Estimated by a model fitted to DFT

crystal & symmetry & case & method & E_bind (energy released on pairing) for (Al(Hf)-Se(O))⁺ from Al(Hf)⁻ + Se(O)²⁺ [eV] \\
\hline
monoclinic hafnium oxide & P2₁/c & selenium–aluminum complex (Se(O)–Al(Hf)) & ML-estimated HSE06 hybrid DFT & 2.2 \\